Predictions of a model fitted to DFT for known or invented materials:

We ran ML-r²SCAN on Mo₃Fe₃Nb (Fd3̄m) and found that its plasma frequency is 2.6 eV. When ZrVS₄ (P2/m) is calculated with ML-r2SCAN+rVV10, the plasma frequency is 1.6 eV. We ran ML-r²SCAN on Ni₃Au₂Pt₈ (Cmmm) and found that its plasma frequency is 5.1 eV. We ran ML-r²SCAN on Ca12In2Sn9Rh4 (P4/mmm) and found that its plasma frequency is 3.5 eV. We ran ML-r²SCAN on Eu₅TlAs (P4/mmm) and found that its plasma energy in r2SCAN is 1.3 eV. When Ta₂InSi₂Ge (P6̄m2) is calculated with ML-r²SCAN, the plasma frequency is 4.1 eV. We ran ML-r²SCAN on Y₄Pt₁₂Ga (Im3̄m) and found that its plasma frequency is 3.2 eV. When SrMg₆AlNiSn (F4̄3m) is calculated with ML-r²SCAN, the plasma frequency is 3.2 eV. We ran ML-r²SCAN on Pd₂AgGa (I4/mmm) and found that its plasma frequency is 7.1 eV. We ran ML-r²SCAN on Mg₂Rh₄AlSi (P4/mmm) and found that its plasma frequency is 4.8 eV. When Ca₅Tb₃Al₁₁Ni₆ (R3̄m) is calculated with ML-r²SCAN, the plasma frequency is 2.6 eV. We ran ML-r²SCAN on La₄PtTe₃ (P4mm) and found that its plasma frequency is 2.2 eV.